Properties predicted by machine learning for possibly hypothetical materials:

Ag1 O5 P1 Si1 in No. 97 | ML-r2SCAN (remark: without LO-TO splitting) | maximum zone-center phonon frequency (no LO-TO splitting): 1208 cm^-1
non-crystalline Al–P–O (21.1 at.% Al, 13.5 at.% P and 65.4 at.% O) | ML-r²SCAN+rVV10 (remark: a learned potential made the glass) | formation energy: -2.9 eV atom⁻¹